# Surrogate-model predictions for possibly hypothetical materials (not simulated directly)

When Ta2Ir3Ge5 in Ibam is calculated with ML-DFT (r2SCAN), the enthalpy of formation is -0.31 eV atom⁻¹.

We ran ML-DFT (r2SCAN) on ScHfIr in Pnma, No. 62 and found that its enthalpy of formation is -0.85 eV atom⁻¹.

We ran ML-r²SCAN+U on CoFeSc2O6 in P3m1, No. 156 and found that its enthalpy of formation is -2.66 eV atom⁻¹.

We ran ML-rev-vdW-DF2 on MgGaF6 in Fm-3m, No. 225 and found that its enthalpy of formation is -2.62 eV atom⁻¹.